Please note that all values here are machine-learned estimates of the indicated method's results, not actual calculations or measurements. Some random noise has been added.

For reference, the surrogate HSE06 complex binding energy (sum of the two neutral formation energies minus that of the neutral pair) for an interstitial Mn atom immediately neighbouring Sr at a site normally held by Si in Si3N4 is 4.5 eV.
Surrogate r2SCAN+rVV10 puts the relaxed work of separation for the interface between NiAl(110) and WSi2(001) (molybdenum disilicide structure) containing 1/4 ML of F (remark: this method has passed no lab check, and failed one on pairs that react) at 1.50 J/m².
For the nearest-neighbour pair of Al occupying one Ge site and a single Ni interstitial in Ge (Fd-3m), the binding energy (neutral pair relative to its separate neutral parts, positive if bound) at the surrogate HSE06 level of theory is 1.1 eV.
Based on surrogate HSE06, the interstitial trapping energy for a single SeV defect in germanium with the Na interstitial attached (remark: all defects neutral) is estimated at 1.4 eV.
